CaMg6In6 (space group Immm) | ML-r2SCAN meta-GGA | interconnect figure of merit ρλ 18 ×10⁻¹⁶ Ω m²
BaSr7Y16Si8O48 (space group P-1) | ML-r2SCAN meta-GGA | pressure derivative of the band gap 32 meV/GPa
glassy As24Ge30Se38Si8 | ML-r2SCAN+rVV10 (remark: a learned potential made the glass) | average bond length 2.44 Å
LiAgAl6 (space group Fm-3m) | ML-r2SCAN meta-GGA | atomic volume 16 Å³/atom
CrSe6Ga5 (space group Cmmm) | ML-r2SCAN meta-GGA | B/G 2.0
MnCoPtSn (space group F-43m) | ML-r2SCAN meta-GGA | bare Drude plasma energy 5.8 eV
CaGdClO6 (space group I-4m2) | ML-r2SCAN meta-GGA | electron DOS effective mass 4 mₑ
I-42m Ag2BaGeS4(100) on Pm-3m BaSnO3(110) | ML-r2SCAN+rVV10 | interface dipole 0.5 eV